Values estimated by a neural network for materials that may not exist (not simulated directly)

Within ML-HSE06, the (2 0 -1) facet of K2PbBi2O6 [C2/m] (from the bulk band edges) is found to have an E_vac − E_CBM of 2.72 eV. Ba3Sr3Li4Al4Ge8 [Fmm2] was studied in ML-r2SCAN, where its lowest free-carrier plasma energy equals 0.76 eV. BeB2Pb6Se3S7 [P21/c] was studied in ML-r2SCAN, where its band gap E_g neglecting spin-orbit coupling (r2SCAN) equals 1.57 eV. Within ML-r2SCAN, W3CoB4 [Pmm2] is found to have an atomisation energy per atom including spin-orbit effects of 6.85 eV atom⁻¹. a-H39La21P40 (ρ = 2.288 g/cm³) was studied in ML-r2SCAN with HSE06's shift (remark: a learned potential made the glass; this method failed a lab check), where its n at 633 nm equals 2.79. CuSO4 [Pnma] was studied in ML-r2SCAN+U and HSE06, where its frequency of the highest polar LO mode equals 1290 cm⁻¹. AlCd [Pm-3m] was studied in ML-r2SCAN, where its λ_dip (reflectance) equals 583 nm. Within ML-r2SCAN, Ti3Zr2Si3 [P63/mcm] is found to have a lowest free-carrier plasma energy of 2.20 eV. Within ML-r2SCAN, barium fluorotitanate [R3] (at 300 kelvin) is found to have a phonon thermal conductivity for a grain size of 100 nm of 0.93 W/m·K. Within ML-r2SCAN, K3Y2ScS6 [C2/m] is found to have a ZPE of 34.2 meV per atom. Within ML-r2SCAN, Pd6In2Se [P-62m] is found to have a ħω_p (intraband, unscreened) of 4.01 eV. HgBeS2 [Pmn21] was studied in ML-HSE06, where its birefringence magnitude equals 0.162. Within ML-HSE06, As on O's site in Bi6TeO12 [R-3] (remark: further charges may be stable) is found to have a donor ionization energy (+1/0) of 1.61 eV. Pt6GaTe2 [I4mm] was studied in ML-r2SCAN, where its DOS at the Fermi level equals 0.414 per eV per atom. Within ML-r2SCAN+rVV10, the (1 1 0) facet of Bi4TeS5 [C2/m] is found to have a predicted surface gap of 0.63 eV. Eu5Zr2Bi3As2 [P63/mcm] was studied in ML-r2SCAN+rVV10, where its lowest free-carrier plasma energy equals 0.82 eV. Within ML-r2SCAN, Y6Al2N [Fm-3m] is found to have a vibrational Helmholtz free energy at 50 K of 30.9 meV per atom. Rh_Mo in Mo2SeS3 [P3m1] (under the most favorable growth conditions for the defect) was studied in ML-r2SCAN+rVV10 with HSE06 band edges (remark: further charges may be stable), where its formation energy at the VBM for charge state +2 equals 3.04 eV. Within ML-r2SCAN, scandium polonide [Fm-3m] is found to have a universal anisotropic index of 4.9. Within ML-r2SCAN, TaCrCo [P-62m] is found to have a λ_dip (reflectance) of 522 nm. Within ML-r2SCAN, Y9Hf6ZnGa2 [P-62m] is found to have a λ_dip (reflectance) of 553 nm. Within ML-r2SCAN+rVV10, Hg4CdTe5 [P3m1] is found to have an imaginary relative permittivity (2nk) at 633 nm of 7.7. Ni5Ge [C2/m] was studied in ML-r2SCAN, where its bulk modulus divided by modulus of rigidity equals 2.51. ReFe2Zn3 [R-3m] was studied in ML-r2SCAN, where its Fermi-level spin polarization magnitude equals 0.5 %.